Approximate values from a learned model (not simulated directly).

ML-r2SCAN+rVV10 run on Ca₃Fe₂Hf₃O₁₂ (No. 35) finished: bulk modulus = 162 GPa
ML-DFT-r2SCAN run on Ba₂Bi₄Mg₃ (No. 12) finished: bulk modulus = 32.1 GPa
ML-r2SCAN+rVV10 run on CdMoN₂ (No. 191) finished: bulk modulus = 224 GPa
ML-DFT-r2SCAN run on CCr₂Ir₂ (No. 166) finished: bulk modulus = 287 GPa
ML-DFT-r2SCAN run on In₂Mg₅Pd₂Zn (No. 123) finished: bulk modulus = 64 GPa
ML-r2SCAN+rVV10 run on Li₃Pd₄Sb (No. 229) finished: bulk modulus = 107 GPa
ML-DFT-r2SCAN run on GaPt₅Sn (No. 123) finished: bulk modulus = 204 GPa
ML-r2SCAN+rVV10 run on HLa₂ORa (No. 119) finished: bulk modulus = 35.0 GPa
ML-DFT-r2SCAN run on W7Fe3Ir8 (P6/mmm) finished: bulk modulus = 315 GPa
ML-r2SCAN+rVV10 run on AgHfRbTe₃ (No. 63) finished: bulk modulus = 29.8 GPa
ML-DFT-r2SCAN run on Mg6Mn4Zn9Ga5Au4 (Pmmm) finished: bulk modulus = 80 GPa
ML-DFT-r2SCAN run on MgO₉Ti₄ (No. 12) finished: bulk modulus = 168 GPa
ML-DFT-r2SCAN run on AuP₃Sn₂ (No. 9) finished: bulk modulus = 70 GPa
ML-DFT-r2SCAN run on Ag₂Ca₆In₂P₂Se₇ (No. 8) finished: bulk modulus = 48.7 GPa
ML-r2SCAN+U run on Li9Hf10O20 (P1) finished: bulk modulus = 138 GPa
ML-DFT-r2SCAN run on La2SnGe2 (P4/mbm) finished: bulk modulus = 62 GPa
ML-r2SCAN+rVV10 run on Al₂MoO₆ (No. 136) finished: bulk modulus = 239 GPa
ML-DFT-r2SCAN run on La₂N₄ScZr (No. 164) finished: bulk modulus = 173 GPa
ML-r2SCAN+U run on AlBiO₅Ti (No. 55) finished: bulk modulus = 168 GPa
ML-r2SCAN+U run on Ca₂O₆TiZr (No. 14) finished: bulk modulus = 177 GPa
ML-r2SCAN+rVV10 run on Ac₃CsO (No. 10) finished: bulk modulus = 15.8 GPa
ML-r2SCAN+rVV10 run on Cd₃CsLi₂MgS₈V (No. 8) finished: bulk modulus = 32.4 GPa
ML-DFT-r2SCAN run on O₆SbTl₂ (No. 136) finished: bulk modulus = 146 GPa
ML-DFT-r2SCAN run on TlCl₂·H₂O (No. 14) finished: bulk modulus = 15.5 GPa
ML-DFT-r2SCAN run on CrMgZr (No. 129) finished: bulk modulus = 64 GPa
ML-r2SCAN+rVV10 run on Ag₅As₂Mo₃S₂ (No. 40) finished: bulk modulus = 105 GPa
ML-r2SCAN+D4 run on Ni₂PtS (No. 2) finished: bulk modulus = 142 GPa
ML-DFT-r2SCAN run on Ag₃AsSn₆ (No. 81) finished: bulk modulus = 53 GPa
ML-r2SCAN+rVV10 run on Fe9Sb2As4 (C2/c) finished: bulk modulus = 90 GPa
ML-DFT-r2SCAN run on DyHfRh₈Sc₃Zn₁₂ (No. 160) finished: bulk modulus = 140 GPa
ML-DFT-r2SCAN run on Li31MnO8SCl15 (Cc) finished: bulk modulus = 40.4 GPa
ML-DFT-r2SCAN run on Ta18Ir7 (I4/mmm) finished: bulk modulus = 259 GPa